Estimated by a model fitted to DFT

ML-r2SCAN+rVV10 predicts that TiAl(110)/ZrRh3(111) has an interface separation energy of 4.37 J m⁻².

ML-r2SCAN+rVV10 predicts that FeNi(001)/Mo3Si(110) has an interface separation energy of 5.04 J m⁻².